None of the values below was calculated or measured; each is a machine-learned estimate of what the named method would yield. Some random noise has been added.

Estimated defect binding energy (pair and separate parts all uncharged, positive means bound) for a complex of Cd on the Ge sublattice and one Cu atom in an interstitial position at nearest-neighbour separation in SiGe (F-43m) (ML-predicted HSE06): about 1.9 eV.
With ML-predicted HSE06, the binding energy for substitutional Li on the Si site paired with Ru at a site normally held by Si at nearest-neighbour distance in SiGe, ordered as zinc blende (the real alloy is random) (remark: all defects neutral) is about 0.5 eV.
For substitutional Ba on the Si site in the first coordination shell of Hf at a site normally held by Si in SiGe, ML-predicted HSE06 gives the binding energy (energy released when two neutral defects form a neutral pair) as 1.16 eV.
For a system consisting of a single C atom replacing Ge paired with the Pd-on-Si substitution at nearest-neighbour distance in SiGe (remark: all defects neutral), the ML-predicted HSE06 defect-pair binding energy is 0.6 eV.
ML-predicted HSE06 | the complex formed when interstitial Mn joins the BV cluster in germanium | trap binding energy (last interstitial only, all species neutral, positive if trapped) | 4.14 eV
We report the ML-predicted HSE06 sequential binding energy (energy with which the preformed neutral cluster holds one further neutral interstitial) for a vacant site bordered by three Sn in substitutional positions in silicon after capturing interstitial Hf as 1.93 eV.
For a system consisting of the vacancy-centred BiMg2V cluster in germanium, the ML-predicted HSE06 full dissociation energy (cost of separating the cluster into a vacancy and individual dopants, all neutral) is 4.48 eV.
For reference, the ML-predicted HSE06 pair dissociation energy (energy needed to split the neutral pair into isolated neutral defects) for the nearest-neighbour configuration of the Bi_Ge substitutional defect and an extra B atom between lattice sites in SiGe is 0.46 eV.
At the ML-predicted HSE06 level, the binding energy for a single Na interstitial adjacent to Mn substituting for Ge in SiGe, ordered as zinc blende (the real alloy is random) (remark: all defects neutral) is 1.7 eV.
ML-predicted HSE06 puts the pair dissociation energy (energy needed to split the neutral pair into isolated neutral defects) for substitutional La on the Si site and one F atom in place of a host Si atom side by side in SiGe, ordered as zinc blende (the real alloy is random) at about 2.8 eV.
According to ML-predicted HSE06, the pair binding energy (energy of the isolated neutral defects minus that of the neutral pair) for a defect pair in SiGe, ordered as zinc blende (the real alloy is random) with Y on the Si sublattice next to Zn on the Si sublattice equals 0.92 eV.
